Surrogate-model predictions

compound	case	theory	result
3C-SiC	complex of F at a Si site and N in place of one C atom	ML-predicted HSE06	binding energy with the Fermi level at the valence band's top -0.41 eV
monoclinic HfO2	Nb occupying one Hf site paired with substitutional Li on the Hf site at nearest-neighbour distance	estimated HSE06	binding energy of the pair in charge state -3 0.23 eV